Estimates, from a fitted model

# ML-estimated band gap [electron volts]; ML-estimated bulk modulus K [GPa]
Tl6CoTe2O10, 2.2, 53
In1.72Zn0.28N3, 1.5, 151
NdZn3P3, 0.50, 73
Li3Ta2PSe11, 1.5, 22.6
Ag1.88Cu0.12WS4, 2.0, 17.6
Sb2H15N6F7, 5.1, 16.3
Au0.15Cl3Sc0.85, 3.0, 15.6
NaTa3Ir2O12, 1.6, 184
RbNb3(SeO6)2, 3.5, 57
BaZrC3O9 (P-6c2), 5.4, 59
NaPS2, 2.6, 20.8
Pt3S4Cl, 1.1, 57
CsCuGeS3, 2.2, 26.6
CaMg1.76Zn0.24N2, 3.0, 104
RbGe2P3, 1.4, 34.5
In2P2.4As0.6, 1.0, 59
In2B0.6Al0.4P3O12, 5.4, 68
CuGaS0.79Te1.21, 1.6, 65
Ag2NiSnS4, 1.2, 52
InTe0.7Se0.3, 0.49, 35.8
Na4Re2OCl10, 1.7, 20.0
TiCuS3, 0.69, 55
CsTi0.6W1.4O6, 3.3, 75
Tb2Pt2O7 (Fd-3m), 1.9, 217